Machine-learning estimates, not calculations

Calculations on Co2Al9 (101) on top of Ta3AlC2 (0001) with ML-estimated r2SCAN+rVV10 yield a work of separation of 4.47 J/m². Calculations on SrSn (010) on top of Ti5Se4 (110) with ML-estimated r2SCAN+rVV10 yield a work of separation of 0.77 J/m².